Estimates, from a fitted model

For each compound: ML-estimated thermal conductivity [W m⁻¹ K⁻¹]; ML-estimated Debye temperature [K]; ML-estimated volume per atom [Å³/atom]
O9 Sb2 Sr3 Zn1: 2.4 390 12.9
Ga1 S6 Tb3: 1.6 290 22
Cs₀.₉₆Rb₀.₀₄CaF₃: 2.1 330 18.7
O1 Sb2 Se3 Sr1: 0.76 180 26
ZnSnP₁.₂As₀.₈: 3.3 320 24
Li4 O12 Si3 Zr2: 4.2 650 11.1
Ag6 Dy3 O7 Se3 V1: 0.71 250 16.1
Ag1 H1: 3.5 230 11.3
KMg₀.₆Mn₀.₄Bi: 1.6 180 33
AgSn2As3 (Cc): 1.5 210 27
Mn₀.₉₇Fe₀.₀₁₈Ni₀.₀₀₂Mg₀.₀₀₅CO₃: 4.6 520 10.3
BeAl₁.₉₉Cr₀.₀₁O₄: 31 1100 8.1
Ca₀.₉₇Mg₀.₀₃CO₃: 2.3 500 11.7
Cs3 O4 V1: 0.9 180 23
RbLu(WO4)2: 2.7 290 13.3
LiY₀.₆Lu₀.₄F₄: 4.3 390 11.8
ordered Sn₀.₂₅Ge₀.₇₅F₂: 1.1 200 16.6
Sb1 Se3 Tl3: 0.32 110 30
Cu1 Sn1 Te2 (I4̄2d, tetragonal): 2.1 180 29
Cs3RuB9SO20: 2.5 360 13.5
YNiP: 15 390 16.9
Zr₀.₉₉Te₀.₀₁IrIn: 8 250 19.0
Cu₀.₀₅As₀.₃₈C₁.₅₂Te₂.₉: 1.6 140 28
NbCu₃Se₀.₅₅S₃.₄₅: 2.8 290 20